Calculated results with some random noise added

approximate HSE06 gives the S_O-Y_Hf pair in monoclinic HfO2 (remark: the host may rearrange around S_O–Y_Hf(+5); S_O–Y_Hf(+5) may not be converged; the host may rearrange around S_O(+6); S_O(+6) may not be converged; a level of S_O–Y_Hf may be missing) a reaction energy gain for S_O(+6) + Y_Hf(-1) → S_O–Y_Hf(+5) of 1.6 eV.